Machine-learning estimates, not calculations

ZrPtGe(100) with an Ir2Si(010) overlayer
functional: ML-r2SCAN+rVV10
ideal work of separation (W_sep): 4.4 J/m^2

P63/mmc Mg(0001) on P-3m1 NiTe2(0001)
functional: ML-r2SCAN+rVV10
ideal work of separation (W_sep): 1 J/m^2

cubic ZnS(110) with a Mo2GaC(10-10) overlayer
functional: ML-r2SCAN+rVV10
remark: this method failed a lab check: work of separation
ideal work of separation (W_sep): 0.7 J/m^2

Pnma Pt2Ge3(100) on P63/m Ba4Ta2O9(0001)
functional: ML-r2SCAN+rVV10
remark: this method failed a lab check: work of separation
ideal work of separation (W_sep): 0.9 J/m^2

ScPtSb(110) with a CuAl2(211) overlayer
functional: ML-r2SCAN+rVV10
remark: this method failed a lab check: work of separation
ideal work of separation (W_sep): 2.1 J/m^2

triclinic HfZrO4(001) [baddeleyite (001)] with a LiPb(11-20) overlayer
functional: ML-r2SCAN+rVV10
remark: this method failed a lab check: work of separation
ideal work of separation (W_sep): 1.2 J/m^2

R-3c Ga2O3(01-12) on Pna21 ZnSiN2(010)
functional: ML-r2SCAN+rVV10
ideal work of separation (W_sep): 3.4 J/m^2

TbZn(100) with a TbMg(100) overlayer
functional: ML-r2SCAN+rVV10
ideal work of separation (W_sep): 2.4 J/m^2

Pm-3m LaMg(100) on Fd-3m PrMg2(110)
functional: ML-r2SCAN+rVV10
ideal work of separation (W_sep): 1.6 J/m^2

Sb2Se3(101) with an Au(100) overlayer
functional: ML-r2SCAN+rVV10
remark: this method failed a lab check: work of separation
ideal work of separation (W_sep): 0.9 J/m^2

AuZn(100) with a Ru(10-10) overlayer
functional: ML-r2SCAN+rVV10
ideal work of separation (W_sep): 3.8 J/m^2

Ce(001) on top of BaO(001) (rock salt structure)
functional: ML-r2SCAN+rVV10
remark: this method failed a lab check: a work of adhesion's change between two substrates
separation work: 1.2 J/m^2

KI(110) with an Al(111) overlayer
functional: ML-r2SCAN+rVV10
remark: this method failed a lab check: work of separation
ideal work of separation (W_sep): 0.3 J/m^2

Fe(100) with a ThSe(100) overlayer
functional: ML-r2SCAN+rVV10
ideal work of separation (W_sep): 2.7 J/m^2

AcOCl(001) with an Ag(110) overlayer
functional: ML-r2SCAN+rVV10
remark: this method failed a lab check: work of separation
ideal work of separation (W_sep): 0.5 J/m^2

Pnma LaGaO3(100) on Pbam Bi2Al4O9(010)
functional: ML-r2SCAN+rVV10
ideal work of separation (W_sep): 0.6 J/m^2